# Neural-network predictions for materials that may not exist

## GaGeHfSc3U2 in P-6m2
ML-r2SCAN results
longitudinal wave speed c_L: 4.16 km s⁻¹

## Fe-Rh compound Fe3Rh7 in C2/m
ML-r2SCAN results
longitudinal wave speed c_L: 5.96 km s⁻¹

## calcium scandium cobalt oxide (Ca4Sc10Co3O22) in Pmn2_1
ML-r2SCAN+U results
longitudinal wave speed c_L: 8.01 km s⁻¹

## silver vanadium oxide (Ag3V2O8) in P-1
ML-r2SCAN+U results
longitudinal wave speed c_L: 4.02 km s⁻¹

## Pd-Ta-Sn compound Pd2TaSn in I4/mmm
ML-r2SCAN results
longitudinal wave speed c_L: 4.26 km s⁻¹

## lead selenide (PbSe2) in Pa-3
ML-r2SCAN+rVV10 results
longitudinal wave speed c_L: 2.81 km s⁻¹

## Ce3Nb14VMoOs6 in Cm
ML-r2SCAN results
longitudinal wave speed c_L: 5.05 km s⁻¹

## Al5P3SSe2 in Pmm2
ML-r2SCAN results
longitudinal wave speed c_L: 6.04 km s⁻¹

## Al-Fe-Ag compound Al3FeAg3 in Cmmm
ML-r2SCAN results
longitudinal wave speed c_L: 4.87 km s⁻¹

## Ba6CPt in P-31c
ML-r2SCAN results
longitudinal wave speed c_L: 2.25 km s⁻¹

## molybdenum palladium gold fluoride (Mo3PdAuF) in Pbcm
ML-r2SCAN results
longitudinal wave speed c_L: 4.72 km s⁻¹

## Th-Hg compound ThHg3 in Pm-3m
ML-r2SCAN results
longitudinal wave speed c_L: 2.81 km s⁻¹

## ScTa2V4Si4P2 in C2
ML-r2SCAN results
longitudinal wave speed c_L: 7.05 km s⁻¹

## lanthanum zirconium nitride (LaZr4N4) in I4/m
ML-r2SCAN results
longitudinal wave speed c_L: 6.89 km s⁻¹

## SSe2Sr6 in Pmma
ML-r2SCAN+rVV10 results
longitudinal wave speed c_L: 3.71 km s⁻¹

## Ni4SeZn in F-43m
ML-r2SCAN results
longitudinal wave speed c_L: 5.16 km s⁻¹